Surrogate-model predictions

Q: What does ML-HSE give for a complex of a Ta atom occupying a Si lattice site and a vanadium atom occupying a Si lattice site in 4H-SiC?
A: The complex binding energy for Ta_Si^+1 + vanadium_Si^+1 ⇌ (Ta_Si-vanadium_Si)^+2 (positive = bound) is -0.22 eV.

Q: What does surrogate HSE give for a complex of a Ca atom occupying a Si lattice site and a Zn atom occupying a Si lattice site in alpha-quartz SiO2?
A: The complex binding energy for Ca_Si^0 + Zn_Si^-1 ⇌ (Ca_Si-Zn_Si)^-1 (positive = bound) is 2.12 eV.

Q: What does ML-HSE give for a complex of a Hf atom occupying a Sc lattice site and an Y atom occupying a Sc lattice site in cubic Sc2O3?
A: The complex binding energy for Fermi energy at mid-gap (positive = bound) is 0.06 eV.

Task: estimate the estimated HSE result for a complex of interstitial Be and interstitial Mn in cubic In2O3.
Answer: complex binding energy for neutral pair from neutral constituents (positive = bound) 0.36 eV

Q: What does surrogate HSE give for a complex of a F atom occupying an O lattice site and interstitial Cu in monoclinic ZrO2 in P21/c?
A: The complex binding energy for Fermi energy at mid-gap (positive = bound) is -0.07 eV.

Q: What does estimated HSE give for a complex of an O atom occupying an As lattice site and interstitial O in GaAs?
A: The complex binding energy for O_As^+1 + O_i^0 ⇌ (O_As-O_i)^+1 (positive = bound) is 0.86 eV.

Task: estimate the surrogate HSE result for Cu on B's site next to S on As's site in cubic BAs in F-43m.
Answer: complex binding energy for Fermi energy at mid-gap (positive = bound) 1.67 eV

Task: estimate the surrogate HSE result for Mo on Hf's site next to interstitial O in monoclinic HfO2 in P21/c.
Answer: complex binding energy for Mo_Hf^+2 + O_i^+1 ⇌ (Mo_Hf-O_i)^+3 (positive = bound) -0.74 eV

Task: estimate the estimated HSE result for a complex of a single vacancy and interstitial Ni in Si.
Answer: complex binding energy for V_Si^-2 + Ni_i^0 ⇌ (V_Si-Ni_i)^-2 (positive = bound) 1.5 eV

Task: estimate the ML-HSE result for a complex of a substitutional P atom and interstitial H in diamond (C).
Answer: complex binding energy for P_C^+1 + H_i^+1 ⇌ (P_C-H_i)^+2 (positive = bound) -1.22 eV

Q: What does estimated HSE give for a complex of a Sc atom occupying a Zn lattice site and a Sn atom occupying a Zn lattice site in monoclinic InGaZnO4 in P2/m (atomically ordered alloy)?
A: The complex binding energy for Sc_Zn^+1 + Sn_Zn^+1 + e⁻ ⇌ (Sc_Zn-Sn_Zn)^+1 (positive = bound) is -0.12 eV.

Task: estimate the surrogate HSE result for a complex of a Ti atom occupying a Si lattice site and interstitial Li in sinoite (Si2N2O).
Answer: complex binding energy for Ti_Si^-1 + Li_i^-1 ⇌ (Ti_Si-Li_i)^-2 (positive = bound) 0.3 eV

Task: estimate the ML-estimated HSE result for a complex of an Ag atom occupying a Hf lattice site and interstitial C in monoclinic HfZrO4 in Pc (atomically ordered alloy).
Answer: complex binding energy for Ag_Hf^-3 + C_i^-2 ⇌ (Ag_Hf-C_i)^-5 (positive = bound) -0.29 eV

Task: estimate the ML-predicted HSE result for Ga on As's site next to Li on Al's site in zinc-blende AlAs in F-43m.
Answer: complex binding energy for Ga_As^0 + Li_Al^-2 ⇌ (Ga_As-Li_Al)^-2 (positive = bound) 0.37 eV

Task: estimate the ML-predicted HSE result for a complex of a C atom occupying a Si lattice site and a Mg atom occupying a Si lattice site in beta-Si3N4 in P63/m.
Answer: complex binding energy for neutral pair from neutral constituents (positive = bound) 1.6 eV

Task: estimate the estimated HSE result for a silicon divacancy in tetragonal HfSiO4 in I41/amd.
Answer: complex binding energy for Fermi energy at the conduction band edge (positive = bound) -2.92 eV

Q: What does estimated HSE give for a complex of a B atom occupying an Al lattice site and a Sc atom occupying an Al lattice site in rhombohedral LaAlO3 in R-3c?
A: The complex binding energy for B_Al^+2 + Sc_Al^0 ⇌ (B_Al-Sc_Al)^+2 (positive = bound) is 0.44 eV.

Task: estimate the ML-HSE result for a complex of a Ge atom occupying an Al lattice site and interstitial vanadium in alpha-Al2O3 in R-3c.
Answer: complex binding energy for neutral pair from neutral constituents (positive = bound) 2.78 eV

Task: estimate the ML-estimated HSE result for B on N's site next to P on N's site in h-BN in P63/mmc.
Answer: complex binding energy for neutral pair from neutral constituents (positive = bound) 0.9 eV

Q: What does ML-estimated HSE give for a complex of a S atom occupying a P lattice site and interstitial C in GaP?
A: The complex binding energy for S_P^+1 + C_i^-1 ⇌ (S_P-C_i)^0 (positive = bound) is 0.81 eV.

Task: estimate the ML-HSE result for a complex of a B atom occupying a W lattice site and a Sn atom occupying a W lattice site in 2H-WSe2 in P63/mmc.
Answer: complex binding energy for B_W^-1 + Sn_W^-1 ⇌ (B_W-Sn_W)^-2 (positive = bound) 0.1 eV

Q: What does surrogate HSE give for a complex of a Ca atom occupying a Ti lattice site and an Y atom occupying a Sr lattice site in tetragonal SrTiO3?
A: The complex binding energy for Ca_Ti^0 + Y_Sr^+1 ⇌ (Ca_Ti-Y_Sr)^+1 (positive = bound) is 0.08 eV.

Q: What does estimated HSE give for a complex of interstitial H and interstitial vanadium in AlN?
A: The complex binding energy for H_i^-1 + vanadium_i^+2 ⇌ (H_i-vanadium_i)^+1 (positive = bound) is 2.22 eV.

Q: What does ML-HSE give for Te on O's site next to a vacancy of O in anatase TiO2 in I41/amd?
A: The complex binding energy for Te_O^0 + V_O^+2 ⇌ (Te_O-V_O)^+2 (positive = bound) is 0.55 eV.

Q: What does ML-predicted HSE give for a complex of a B atom occupying an In lattice site and a Ti atom occupying an In lattice site in InP?
A: The complex binding energy for B_In^0 + Ti_In^+1 ⇌ (B_In-Ti_In)^+1 (positive = bound) is -0.04 eV.

Q: What does ML-predicted HSE give for Y on La's site next to Zn on La's site in hexagonal La2O3 in P-3m1?
A: The complex binding energy for Y_La^0 + Zn_La^+1 ⇌ (Y_La-Zn_La)^+1 (positive = bound) is 0.29 eV.

Task: estimate the ML-HSE result for a complex of a Mo atom occupying a Ga lattice site and a Sn atom occupying a Ga lattice site in beta-Ga2O3.
Answer: complex binding energy for Mo_Ga^+2 + Sn_Ga^+1 ⇌ (Mo_Ga-Sn_Ga)^+3 (positive = bound) -0.72 eV

Task: estimate the estimated HSE result for Fe on Zn's site next to Nb on Zn's site in wurtzite ZnO in P63mc.
Answer: complex binding energy for neutral pair from neutral constituents (positive = bound) 0.2 eV

Task: estimate the estimated HSE result for a complex of a Ga atom occupying a Ge lattice site and a Mg atom occupying a Ge lattice site in rutile GeO2 in P42/mnm.
Answer: complex binding energy for Ga_Ge^0 + Mg_Ge^+1 ⇌ (Ga_Ge-Mg_Ge)^+1 (positive = bound) 0.73 eV

Task: estimate the estimated HSE result for Y on Ge's site next to interstitial H in zinc-blende SiGe in F-43m (an ordered alloy).
Answer: complex binding energy for neutral pair from neutral constituents (positive = bound) 1.63 eV

Task: estimate the ML-predicted HSE result for a complex of a Ga atom occupying a Te lattice site and an I atom occupying a Te lattice site in CdTe.
Answer: complex binding energy for neutral pair from neutral constituents (positive = bound) 1.49 eV

Task: estimate the ML-estimated HSE result for a complex of a C atom occupying a Be lattice site and a K atom occupying a Be lattice site in wurtzite BeO in P63mc.
Answer: complex binding energy for Fermi energy at the conduction band edge (positive = bound) -0.37 eV